Machine-learning estimates, not calculations

- monoclinic HfO2 in P21/c, Be on Hf's site next to interstitial O: surrogate DFT-HSE06 binding energy (positive if they attract) (between neutral defects) 1.93 eV
- cubic diamond (C), nearest-neighbor C_i–Pd_C pair: estimated DFT-HSE06 binding energy (positive if they attract) (Pd_C(-1) + C_i(0) → Pd_C–C_i(-1)) 4.29 eV
- α-quartz SiO2 in P3221, Lu on Si's site next to interstitial Cu: ML-estimated DFT-HSE06 binding energy (positive if they attract) (Lu_Si(0) + Cu_i(+2) → Lu_Si–Cu_i(+2)) 1.15 eV
- wurtzite GaN, nearest-neighbor Ti_Ga–Nb_Ga pair: surrogate DFT-HSE06 binding energy (positive if they attract) (Nb_Ga(+2) + Ti_Ga(+1) → Nb_Ga–Ti_Ga(+3)) -0.79 eV
- zincblende ZnS, nearest-neighbor Sr_Zn–N_S pair: ML-predicted DFT-HSE06 binding energy (positive if they attract) (N_S(-1) + Sr_Zn(0) → N_S–Sr_Zn(-1)) 0.42 eV
- beta-Si3N4 in P63/m, In on Si's site next to Nb on Si's site: ML-DFT-HSE06 binding energy (positive if they attract) (In_Si(-1) + Nb_Si(-1) → In_Si–Nb_Si(-2)) -0.38 eV
- monoclinic ZrO2 in P21/c, B on Zr's site next to In on Zr's site: surrogate DFT-HSE06 binding energy (positive if they attract) (B_Zr(+2) + In_Zr(0) → B_Zr–In_Zr(+2)) 1.07 eV
- h-BN, nearest-neighbor Be_i–I_N pair: estimated DFT-HSE06 binding energy (positive if they attract) (I_N(+1) + Be_i(0) → I_N–Be_i(+1)) 1.03 eV
- theta-Al2O3 in C2/m, nearest-neighbor Sb_Al–Hf_Al pair: surrogate DFT-HSE06 binding energy (positive if they attract) (Hf_Al(+1) + Sb_Al(+2) → Hf_Al–Sb_Al(+3)) -0.94 eV
- β-Ga2O3 in C2/m, nearest-neighbor O_i–Zn_Ga pair: ML-DFT-HSE06 binding energy (positive if they attract) (Zn_Ga(-1) + O_i(+1) → Zn_Ga–O_i(0)) 0.82 eV
- w-AlN, nearest-neighbor Sc_Al–Fe_Al pair: estimated DFT-HSE06 binding energy (positive if they attract) (Fermi level at the valence band's top) 0.12 eV
- 2H-WS2 in P63/mmc, Ag on W's site next to Mo on W's site: ML-predicted DFT-HSE06 binding energy (positive if they attract) (Fermi level at mid-gap) 0 eV
- 2H-MoS2 in P6_3/mmc, nearest-neighbor Va_S–Ge_Mo pair: surrogate DFT-HSE06 binding energy (positive if they attract) (between neutral defects) 0.67 eV
- ZnTe in F-43m, nearest-neighbor O_i–P_Zn pair: ML-predicted DFT-HSE06 binding energy (positive if they attract) (Fermi level at the conduction band's bottom) 0.46 eV
- cubic Sc2O3, nearest-neighbor Ca_Sc–As_O pair: ML-DFT-HSE06 binding energy (positive if they attract) (As_O(+1) + Ca_Sc(-1) → As_O–Ca_Sc(0)) 0.56 eV
- hexagonal La2O3, nearest-neighbor Ti_La–Hf_La pair: estimated DFT-HSE06 binding energy (positive if they attract) (Hf_La(+1) + Ti_La(+1) → Hf_La–Ti_La(+2)) 0.28 eV
- rutile GeO2 in P4_2/mnm, nearest-neighbor Zn_Ge–Ca_Ge pair: ML-estimated DFT-HSE06 binding energy (positive if they attract) (Ca_Ge(+1) + Zn_Ge(0) → Ca_Ge–Zn_Ge(+1)) 1.38 eV
- zinc-blende SiGe in F-43m, B on Ge's site next to Be on Ge's site, an ordered alloy: estimated DFT-HSE06 binding energy (positive if they attract) (Fermi level at the valence band's top) -0.7 eV
- ordered Hf0.5Zr0.5O2 in Pc, nearest-neighbor Si_Zr–S_O pair, ordered arrangement of the alloy atoms: ML-DFT-HSE06 binding energy (positive if they attract) (S_O(+6) + Si_Zr(0) → S_O–Si_Zr(+6)) 2.94 eV
- rutile SnO2 in P4_2/mnm, nearest-neighbor Ti_Sn–Sb_Sn pair: ML-DFT-HSE06 binding energy (positive if they attract) (Fermi level at the valence band's top) -0.19 eV
- 4H-SiC in P6_3mc, nearest-neighbor Mg_Si–Cu_C pair: ML-estimated DFT-HSE06 binding energy (positive if they attract) (Cu_C(+1) + Mg_Si(0) → Cu_C–Mg_Si(+1)) 2.42 eV
- CuAu-I ordered In0.5Ga0.5As in P-4m2, nearest-neighbor Mg_In–La_Ga pair, ordered arrangement of the alloy atoms: estimated DFT-HSE06 binding energy (positive if they attract) (La_Ga(0) + Mg_In(-1) → La_Ga–Mg_In(-1)) 0.04 eV
- cubic GaAs, nearest-neighbor O_i–Na_Ga pair: ML-predicted DFT-HSE06 binding energy (positive if they attract) (Na_Ga(-2) + O_i(0) → Na_Ga–O_i(-2)) 0.31 eV
- wurtzite ZnO, nearest-neighbor C_Zn–Al_Zn pair: ML-DFT-HSE06 binding energy (positive if they attract) (Al_Zn(+1) + C_Zn(0) → Al_Zn–C_Zn(+1)) 0.27 eV